Estimated by a model fitted to DFT

4H-SiC, complex of P incorporated on the C sublattice and Au incorporated on the C sublattice (PC–AuC) | ML-estimated HSE06 hybrid DFT (remark: shallow levels aren't counted) | transition level above valence band (+1/0) 1.17 eV
rutile SnO₂ (space group P4₂/mnm), complex of Y incorporated on the Sn sublattice and Te incorporated on the O sublattice (YSn–TeO) | estimated HSE06 hybrid DFT (remark: shallow levels aren't counted) | transition level above valence band (+1/-1) 1.77 eV
baddeleyite (ZrO₂), complex of P incorporated on the O sublattice and Cl incorporated on the O sublattice (PO–ClO) | ML-predicted HSE06 hybrid DFT (remark: shallow levels aren't counted) | transition level above valence band (-1/-2) 5.12 eV
zircon-type ZrSiO₄, complex of Ta incorporated on the Zr sublattice and Ga incorporated on the Si sublattice (TaZr–GaSi) | ML-predicted HSE06 hybrid DFT (remark: shallow levels aren't counted) | transition level above valence band (0/-1) 5.46 eV
C (space group Fd-3m), Te on C's site next to vanadium (V, which isn't a vacancy) on C's site | ML-HSE06 hybrid DFT (remark: shallow levels aren't counted) | transition level above valence band (+1/0) 4.1 eV
ZnTe (space group F-43m), Al on Zn's site next to interstitial K | estimated HSE06 hybrid DFT (remark: shallow levels aren't counted) | transition level above valence band (+2/0) 2.18 eV
HfO₂ (space group Pca2₁), complex of S incorporated on the O sublattice and Lu incorporated on the Hf sublattice (SO–LuHf) | ML-HSE06 hybrid DFT (remark: shallow levels aren't counted) | transition level above valence band (-1/-2) 5.89 eV
wurtzite GaN, complex of a missing N atom and Si incorporated on the Ga sublattice (VN–SiGa) | ML-HSE06 hybrid DFT (remark: shallow levels aren't counted) | transition level above valence band (+2/+1) 2.43 eV
β-Ga2O3 (space group C2/m), In on Ga's site next to Sr on Ga's site | ML-estimated HSE06 hybrid DFT (remark: shallow levels aren't counted) | transition level above valence band (0/-1) 0.92 eV
sapphire (Al₂O₃), complex of Mo incorporated on the Al sublattice and Mo incorporated on the Al sublattice (MoAl–MoAl) | surrogate HSE06 hybrid DFT (remark: shallow levels aren't counted) | transition level above valence band (+4/+3) 1.84 eV
α-quartz SiO2 (space group P3221), Ag on Si's site next to Zr on Si's site | ML-predicted HSE06 hybrid DFT (remark: shallow levels aren't counted) | transition level above valence band (-2/-3) 4.44 eV
h-BN, complex of a Li interstitial and antisite B on the N sublattice (Liᵢ–B_{N}) | surrogate HSE06 hybrid DFT (remark: shallow levels aren't counted) | transition level above valence band (+1/0) 1.84 eV